# Values estimated by a neural network (not first-principles results)

When SnZr2Sr6O10S2 [P-1] is calculated with ML-r2SCAN meta-GGA, the estimated VBM–CBM gap is 3.46 eV.
We ran ML-r2SCAN meta-GGA on InP(100) contacted by VRh and found that its γ_int is -0.07 J m-2.
When the (001) surface of VO(SbO4) [Pnma] (from the bulk band edges) is calculated with ML-HSE06 hybrid DFT, the ionisation energy is 9.34 eV.
We ran ML-r2SCAN meta-GGA on Al2CaBa5O8F2 [Fmm2] and found that its static dielectric constant ε0 is 18.1.
We ran ML-r2SCAN meta-GGA on Na2SnMo2O8 [R-3m] and found that its r2SCAN high-frequency relative permittivity is 3.71.
When In0.5Ga0.5As0.5625P0.4375/Si0.5Ge0.5 on InP(001) is calculated with ML-HSE06 + SOC (remark: this method failed a lab check), the barrier height for electrons going from In0.5Ga0.5As0.5625P0.4375 to Si0.5Ge0.5 is -0.14 eV.
When Pb2O3 [Cmcm] is calculated with ML-r²SCAN, over all directions, the average electron effective mass is 0.64 m0.
We ran ML-r²SCAN+rVV10 on monolayer PdS2 on NiSi2(111) and found that its unrelaxed separation energy per unit area is 1.06 J m-2.
When RbOsO11N3 [R-3c] is calculated with ML-r²SCAN+U, the estimated VBM–CBM gap is 1.37 eV.
When Zn vacancy hopping in ZnGeAs2 [I-42d] (ion charge: 2, path: the easiest) is calculated with ML-r²SCAN on a learned potential's paths, the diffusion energy barrier is 1.57 eV.
When tetragonal CuGaSe2(110) grown on tetragonal ZrSiO4(110) is calculated with ML-r²SCAN+rVV10 (remark: this method failed a lab check), the interface separation energy is 0.54 J m-2.
We ran ML-r²SCAN+rVV10 on cubic KCl(100) grown on rhombohedral InF3(11-20) (remark: this method failed a lab check) and found that its interface separation energy is 0.51 J m-2.
When the AlxGa1−xSb (x = 0.4375)–In0.1875Ga0.8125As0.0625P0.125Sb0.8125 heterointerface grown on GaSb(001) is calculated with ML-HSE06 + SOC (remark: this method failed a lab check), the barrier height for holes going from Al0.4375Ga0.5625Sb to In0.1875Ga0.8125As0.0625P0.125Sb0.8125 is -0.12 eV.
We ran ML-r2SCAN meta-GGA on RhBa3Se5 [P21] (remark: without LO-TO splitting) and found that its maximum zone-center phonon frequency (no LO-TO splitting) is 259 cm^-1.
When Si0.71875Ge0.28125/Ge0.96875Sn0.03125 on Ge(110) is calculated with ML-HSE06 + SOC (remark: this method failed a lab check), the barrier height for electrons going from Si0.71875Ge0.28125 to Ge0.96875Sn0.03125 is 0.24 eV.
When Ta3Ag2S6 [P63/mmc] is calculated with ML-r2SCAN meta-GGA, the estimated VBM–CBM gap is 0.00 eV.